A fitted model's guesses for materials that may not exist

When a thallium-on-yttrium antisite in GeSe7TlY3 [P63, No. 173] (at the defect's most favorable μ limit) is calculated with ML-r2SCAN with HSE06 band edges (remark: further charges may be stable), the formation energy ΔE_f with the Fermi level at the center of the bandgap is 0.41 eV.
We ran an ML model of the study of a defect (r2SCAN, against HSE06's band edges) on a hydrogen interstitial defect in Ag3Ge5P6 [I-43m, No. 217] (remark: further charges may be stable) and found that its formation energy of the defect with the Fermi level at mid-gap, under growth conditions that favour it is 1.47 eV.
We ran ML-r2SCAN with HSE06 band edges on a magnesium atom occupying a sodium lattice site in GaLiNa2P2 [Ibam, No. 72] (at the defect's most favorable μ limit) (remark: further charges may be stable) and found that its formation energy ΔE_f with the Fermi level at the center of the bandgap is 0.80 eV.
When a sodium interstitial defect in Al2As3In [Cc, No. 9] (at the defect's most favorable μ limit) is calculated with ML-r2SCAN+rVV10 with HSE06 band edges (remark: further charges may be stable), the formation energy ΔE_f with the Fermi level at the center of the bandgap is 1.26 eV.
We ran ML-r2SCAN with HSE06 band edges on a germanium atom occupying a boron lattice site in strontium metaborate [P63, No. 173] (at the defect's most favorable μ limit) (remark: further charges may be stable) and found that its formation energy ΔE_f with the Fermi level at the center of the bandgap is 1.87 eV.
When a gallium-on-oxygen antisite in GaMgO4Y [P4122, No. 91] is calculated with an ML model of the study of a defect (r2SCAN, against HSE06's band edges, with one trapped carrier's self-interaction removed) (remark: further charges may be stable), the formation energy of the defect with the Fermi level at mid-gap, under growth conditions that favour it is 2.86 eV.
When a magnesium atom occupying an aluminum lattice site in AlGaSb2 [I-42d, No. 122] (at the defect's most favorable μ limit) is calculated with ML-r2SCAN+rVV10 with HSE06 band edges (remark: further charges may be stable), the formation energy ΔE_f with the Fermi level at the center of the bandgap is 0.16 eV.
When a carbon atom occupying a nitrogen lattice site in Mg3N4SiSr [I41/a, No. 88] (at the defect's most favorable μ limit) is calculated with ML-r2SCAN with HSE06 band edges (remark: further charges may be stable), the formation energy ΔE_f with the Fermi level at the center of the bandgap is 1.52 eV.
When Mg on Cu's site in Cu2SiSe3 [Cc] (in the growth that favours it most) is calculated with ML-r2SCAN with HSE06 band edges (remark: further charges may be stable), the formation energy ΔE_f with the Fermi level at the center of the bandgap is 0.94 eV.
When a vacancy on the lithium sublattice in BiLi3O3 [P-1, No. 2] (at the defect's most favorable μ limit) is calculated with ML-r2SCAN with HSE06 band edges (remark: further charges may be stable), the formation energy ΔE_f with the Fermi level at the center of the bandgap is 0.85 eV.
We ran ML-r2SCAN with HSE06 band edges on a vacancy on the nickel sublattice in NiO2Sr [Cmcm, No. 63] (at the defect's most favorable μ limit) (remark: further charges may be stable) and found that its formation energy ΔE_f with the Fermi level at the center of the bandgap is 0.16 eV.
When a carbon atom occupying a gallium lattice site in As26Ga27N [P1, No. 1] (at the defect's most favorable μ limit) is calculated with ML-r2SCAN with HSE06 band edges (remark: further charges may be stable), the formation energy ΔE_f with the Fermi level at the center of the bandgap is 3.60 eV.
When a vacancy on the oxygen sublattice in barium gallate [P21/c, No. 14] (at the defect's most favorable μ limit) is calculated with ML-r2SCAN with HSE06 band edges (remark: further charges may be stable), the formation energy ΔE_f with the Fermi level at the center of the bandgap is 0.16 eV.
When a silver atom occupying a mercury lattice site in cinnabar mercury(II) telluride (at the defect's most favorable μ limit) is calculated with ML-r2SCAN+rVV10 with HSE06 band edges (remark: further charges may be stable), the formation energy ΔE_f with the Fermi level at the center of the bandgap is 0.09 eV.
When a lithium interstitial defect in Ag2MgS2Se2Sn [C2, No. 5] is calculated with an ML model of the study of a defect (r2SCAN+rVV10, against HSE06's band edges) (remark: further charges may be stable), the formation energy of the defect with the Fermi level at mid-gap, under growth conditions that favour it is 0.63 eV.
When a thulium atom occupying a barium lattice site in BaS4Sc2 [Pnma, No. 62] (at the defect's most favorable μ limit) is calculated with ML-r2SCAN with HSE06 band edges (remark: further charges may be stable), the formation energy ΔE_f with the Fermi level at the center of the bandgap is 0.00 eV.